Machine-learning estimates for real and hypothetical materials (not calculations).

Formula; Symmetry; Method; Average sound velocity [km/s]
NbRh2Sc3; P4/mmm; ML-r2SCAN meta-GGA; 2.92
Ba2FeLuO5; P2_1/m; ML-r²SCAN+U; 2.90